Rough figures, taken from calculations and perturbed at random

{"compound": "hafnium oxide", "space_group": "Pca2_1, #29", "system": "Y-H pair (Y_{Hf}–H_{i})", "method": "approximate HSE06 hybrid DFT", "transition level above valence band (+1/0) [eV]": 0.47}